A fitted model's guesses for possibly hypothetical materials (not calculations).

Hg3Sb4As9P3W3Se24 (P3m1), at 300 K; ML-r²SCAN+rVV10; isotopically pure lattice thermal conductivity: 0.85 W/(m K)